Surrogate-model predictions

tetragonal TiSrO3, (V_Sr + N_i) complex by ML-HSE → binding energy (positive if they attract) (between neutral defects) 3.65 eV
zinc-blende ZnTe, migration of the bromine interstitial, -1 charge state by ML-predicted r²SCAN → migration barrier 0.94 eV
cubic diamond (C), (Cl_C + Si_C) complex by ML-HSE → binding energy (positive if they attract) (Fermi level at mid-gap) 0.36 eV
wurtzite AlN (P63mc), C on Al's site next to a vacancy of Al by estimated HSE (remark: shallow levels aren't counted) → transition level above valence band (0/-1) 2.24 eV
monoclinic HfO2 (P21/c), In on Hf's site next to interstitial N by ML-HSE (remark: shallow levels aren't counted) → transition level above valence band (-2/-4) 3.92 eV
rutile SnO2 (P42/mnm), Ag on Sn's site next to N on O's site by ML-HSE → binding energy (positive if they attract) (between neutral defects) 2.32 eV
4H-SiC, (Cu_C + P_C) complex by estimated HSE → binding energy (positive if they attract) (Fermi level at mid-gap) 0.62 eV
GaSb (F-43m), Zr migration by the vacancy mechanism, zinc-blende, on Ga's site, paired with a vacancy of Ga, charge -2 by surrogate r²SCAN → migration barrier 1.96 eV
α-quartz SiO2, (As_O + V_O) complex by estimated HSE → binding energy (positive if they attract) (As_O(0) + v_O(0) → As_O–v_O(0)) 1.46 eV
wurtzite GaN (P63mc), Hf on Ga's site next to interstitial Ga by ML-HSE (remark: shallow levels aren't counted) → transition level above valence band (+4/+2) 1.52 eV
rutile TiO2 (P42/mnm), (V_O + Be_i) complex by ML-predicted HSE → binding energy (positive if they attract) (between neutral defects) 0.39 eV
zinc-blende ZnS (F-43m), Cu on Zn's site next to interstitial Cu by ML-estimated HSE → binding energy (positive if they attract) (Cu_Zn(0) + Cu_i(+2) → Cu_Zn–Cu_i(+2)) 0.52 eV
ZrHfO4 (Pc), (As_O + Ge_Hf) complex, alloy with ordered site occupancy by ML-predicted HSE → binding energy (positive if they attract) (As_O(+1) + Ge_Hf(0) → As_O–Ge_Hf(+1)) 1.52 eV
tetragonal GeO2, (In_Ge + Mn_i) complex by ML-HSE → binding energy (positive if they attract) (Fermi level at the valence band's top) 1.48 eV
hexagonal La2O3, (Al_La + P_O) complex by ML-predicted HSE → binding energy (positive if they attract) (Fermi level at mid-gap) 1.18 eV
monoclinic ZrO2, migration of the zinc interstitial, neutral by ML-estimated HSE → migration barrier 2.15 eV
β-Ga2O3 (C2/m), Na on Ga's site next to Si on O's site by ML-predicted HSE → binding energy (positive if they attract) (Na_Ga(-2) + Si_O(+2) → Na_Ga–Si_O(0)) 2.42 eV
ordered zinc-blende SiGe, migration of the tin interstitial, -1 charge state by ML-r²SCAN → migration barrier 1.08 eV
2H-WS2 (P63/mmc), N on S's site next to interstitial K by surrogate HSE → binding energy (positive if they attract) (N_S(-1) + K_i(+1) → N_S–K_i(0)) 0.75 eV
Si2N2O (Cmc21), interstitial Be next to interstitial H by ML-estimated HSE → binding energy (positive if they attract) (Be_i(+2) + H_i(+1) → Be_i–H_i(+3)) -1.23 eV
sapphire (Al2O3), (Li_Al + Zn_Al) complex by surrogate HSE (remark: shallow levels aren't counted) → transition level above valence band (-2/-3) 2.34 eV
rhombohedral AlLaO3, migration of the molybdenum interstitial, +2 charge state by ML-predicted r²SCAN → migration barrier 1.59 eV
diamond-cubic Ge, (Si_Ge + Sn_Ge) complex by ML-estimated HSE → binding energy (positive if they attract) (between neutral defects) 0.01 eV
cubic BAs (F-43m), (Cr_i + Cu_i) complex by surrogate HSE → binding energy (positive if they attract) (between neutral defects) 0.93 eV
ZrSiO4 (I41/amd), F on O's site next to W on Si's site by ML-predicted HSE → binding energy (positive if they attract) (F_O(-1) + W_Si(0) → F_O–W_Si(-1)) 1.48 eV
zinc-blende InP (F-43m), (V_P + C_i) complex by ML-HSE → binding energy (positive if they attract) (v_P(+1) + C_i(0) → v_P–C_i(+1)) 1.97 eV
HfSiO4 (I41/amd), (P_Si + Zn_Si) complex by ML-predicted HSE → binding energy (positive if they attract) (P_Si(+1) + Zn_Si(-1) → P_Si–Zn_Si(0)) 0.44 eV
Si (Fd-3m), C migration by the interstitial mechanism, diamond-cubic, charge -2 by ML-predicted r²SCAN → migration barrier 0.66 eV
cuprite Cu2O, (N_O + C_i) complex by ML-predicted HSE (remark: shallow levels aren't counted) → transition level above valence band (+1/0) 1.53 eV
fcc Al, diffusion of the B_Al-V_Al complex by ML-predicted r²SCAN → migration barrier 1.25 eV
MgO (Fm-3m), (Nb_Mg + V_Mg) complex by ML-predicted HSE → binding energy (positive if they attract) (Fermi level at the valence band's top) 0.7 eV
2H-WSe2, (Ga_W + Sr_W) complex by estimated HSE (remark: shallow levels aren't counted) → transition level below conduction band (-1/-2) 0.67 eV